Y7Sb3O24 (space group P1) / ML-r2SCAN+U / gap slope with pressure 8 meV/GPa
triclinic C6H22N4O16As4Mg4 (space group P-1, triclinic) / ML-r2SCAN+rVV10 / gap slope with pressure 70 meV/GPa
monoclinic calcium stannate (CaSnO3) (space group C2/c, monoclinic) / ML-r²SCAN / gap slope with pressure 52 meV/GPa
triclinic AgC4N10H10Br2 (space group P-1, triclinic) / ML-r2SCAN+rVV10 / gap slope with pressure -15 meV/GPa